According to ML-r2SCAN+rVV10, a neutral tantalum vacancy defect (Vac_Ta) in Mo4TaSe10 (space group P1, No. 1) (Ta-rich) has a defect formation energy of 5.0 eV.
According to ML-r2SCAN+rVV10, a neutral sulfur vacancy defect (Vac_S) in PdSrS2 (space group Cmcm, No. 63) (S-rich) has a defect formation energy of 2.2 eV.
At the ML-r2SCAN meta-GGA level, a neutral radium vacancy defect (Vac_Ra) in Ti5RaO11 (space group P21/c, No. 14) (Ra-rich) shows a defect formation energy of 10.2 eV.
According to ML-r2SCAN meta-GGA, a neutral Cu vacancy in Cu2Al3 (space group P321) (Cu-rich) has a defect formation energy of 0.8 eV.
According to ML-r2SCAN meta-GGA, a neutral barium vacancy defect (Vac_Ba) in Ir2YBa3O9 (space group C2/c, No. 15) (Ba-rich) has a defect formation energy of 6.9 eV.
According to ML-r2SCAN+rVV10, a neutral selenium vacancy defect (Vac_Se) in Be2Li8As2Se3 (space group R-3m, No. 166) (Se-rich) has a defect formation energy of 5.2 eV.
According to ML-r2SCAN meta-GGA, a neutral tantalum vacancy defect (Vac_Ta) in GaTaHf3Si (space group C2, No. 5) (Ta-rich) has a defect formation energy of 3.2 eV.
According to ML-r2SCAN meta-GGA, a neutral palladium vacancy defect (Vac_Pd) in Pd4BaLi8 (space group I4/mmm, No. 139) (Pd-rich) has a defect formation energy of 1.5 eV.
At the ML-r2SCAN+rVV10 level, a neutral tin vacancy defect (Vac_Sn) in ordered Sn0.9375Ge0.0625S2 (space group R-3m, No. 166) (Sn-rich) shows a defect formation energy of 3.7 eV.
According to ML-r2SCAN meta-GGA, a neutral oxygen vacancy defect (Vac_O) in Np6Li5O16 (space group R32, No. 155) (O-rich) has a defect formation energy of 4.7 eV.
At the ML-r2SCAN meta-GGA level, a neutral cobalt vacancy defect (Vac_Co) in Pd9Mg2Co (space group P4/mmm, No. 123) (Co-rich) shows a defect formation energy of 1.2 eV.
According to ML-r2SCAN meta-GGA, a neutral copper vacancy defect (Vac_Cu) in Ga4Ag4Cu (space group I4/mmm, No. 139) (Cu-rich) has a defect formation energy of 0.1 eV.
According to ML-r2SCAN+rVV10, a neutral sulfur vacancy defect (Vac_S) in AlNaSSe (space group I212121, No. 24) (S-rich) has a defect formation energy of 3.9 eV.
According to ML-r2SCAN meta-GGA, a neutral Zn vacancy in Sr4ZnO5 (space group Cmcm) (Zn-rich) has a defect formation energy of 4.8 eV.
According to ML-r2SCAN meta-GGA, a neutral selenium vacancy defect (Vac_Se) in SnZn6Si2Se12 (space group I-42m, No. 121) (Se-rich) has a defect formation energy of 1.8 eV.
According to ML-r2SCAN+rVV10, a neutral silicon vacancy defect (Vac_Si) in Sc4SiS8 (space group F-43m, No. 216) (Si-rich) has a defect formation energy of 4.3 eV.
According to ML-r2SCAN meta-GGA, a neutral tellurium vacancy defect (Vac_Te) in BiFe4Mn3Te5 (space group Pmm2, No. 25) (Te-rich) has a defect formation energy of 2.6 eV.
According to ML-r2SCAN+rVV10, a neutral tin vacancy defect (Vac_Sn) in SnAl2Se4 (space group Cccm, No. 66) (Sn-rich) has a defect formation energy of 2.1 eV.
According to ML-r2SCAN+rVV10, a neutral silicon vacancy defect (Vac_Si) in Sr4SiSe2 (space group I-42d, No. 122) (Si-rich) has a defect formation energy of 2.0 eV.
At the ML-r2SCAN meta-GGA level, a neutral nickel vacancy defect (Vac_Ni) in PtNi (space group Pm-3m, No. 221) (Ni-rich) shows a defect formation energy of 0.9 eV.
According to ML-r2SCAN meta-GGA, a neutral tellurium vacancy defect (Vac_Te) in HfY2MgTe6 (space group R3, No. 146) (Te-rich) has a defect formation energy of 3.6 eV.
At the ML-r2SCAN meta-GGA level, a neutral platinum vacancy defect (Vac_Pt) in SrLaSi12Ni4Pt4 (space group C2/c, No. 15) (Pt-rich) shows a defect formation energy of 3.1 eV.
According to ML-r2SCAN meta-GGA, a neutral gold vacancy defect (Vac_Au) in AuPt2Ba2 (space group Immm, No. 71) (Au-rich) has a defect formation energy of 1.2 eV.
At the ML-r2SCAN meta-GGA level, a neutral boron vacancy defect (Vac_B) in Ni5Sc2SiB2 (space group P4/mbm, No. 127) (B-rich) shows a defect formation energy of 1.0 eV.
According to ML-r2SCAN meta-GGA, a neutral N vacancy in Hf2V4Ga3N3 (space group C2/c) (N-rich) has a defect formation energy of 3.3 eV.
At the ML-r2SCAN meta-GGA level, a neutral O vacancy in Ti4Sn3Ge9O30 (space group C2) (O-rich) shows a defect formation energy of 2.8 eV.
According to ML-r2SCAN+rVV10, a neutral selenium vacancy defect (Vac_Se) in silver indium diselenide (space group I-42d, No. 122) (Se-rich) has a defect formation energy of 2.2 eV.
At the ML-r2SCAN meta-GGA level, a neutral oxygen vacancy defect (Vac_O) in STO (space group R-3, No. 148) (O-rich) shows a defect formation energy of 6.1 eV.
According to ML-r2SCAN meta-GGA, a neutral Se vacancy in Ca2Hf3Se8 (space group C2/m) (Se-rich) has a defect formation energy of 4.0 eV.
According to ML-r2SCAN+rVV10, a neutral Se vacancy in HfCu2Sn2Se4 (space group C2/m) (Se-rich) has a defect formation energy of 2.5 eV.
According to ML-r2SCAN meta-GGA, a neutral cobalt vacancy defect (Vac_Co) in Ga3Co3O8 (space group R-3m, No. 166) (Co-rich) has a defect formation energy of 3.4 eV.
At the ML-r2SCAN+U level, a neutral oxygen vacancy defect (Vac_O) in MoLa3O7 (space group Pmn21, No. 31) (O-rich) shows a defect formation energy of 4.2 eV.